Estimates for ideal, clean interfaces

P63/mmc LiO(11-20) on Pm-3m PbTiO3(100) / surrogate r2SCAN+rVV10 / work of separation per unit area 1.52 J m-2
Pd(111)/SrO-terminated SrTiO3(001) interface / surrogate r2SCAN+rVV10 (remark: this method failed a lab check: a work of adhesion's change between two substrates) / interface separation energy 1.08 J m-2
film of YZn(111) on Ni3P(110) / surrogate r2SCAN+rVV10 / work of separation per unit area 2.92 J m-2
film of V(110) on PtP2(110) / surrogate r2SCAN+rVV10 (remark: this method failed a lab check: work of separation) / work of separation per unit area 4.56 J m-2
Fm-3m PtIn2(111) on Cmcm ZrTe5(010) / surrogate r2SCAN+rVV10 / work of separation per unit area 0.52 J m-2
Fm-3m Al(110) on I222 Ag2BaSnS4(001) / surrogate r2SCAN+rVV10 (remark: this method failed a lab check: work of separation) / work of separation per unit area 0.94 J m-2
film of PaN(100) on rhombohedral GeTe(11-20) / surrogate r2SCAN+rVV10 (remark: this method failed a lab check: work of separation) / work of separation per unit area 1.51 J m-2
film of Ir(110) on NbAs(001) / surrogate r2SCAN+rVV10 / work of separation per unit area 5.57 J m-2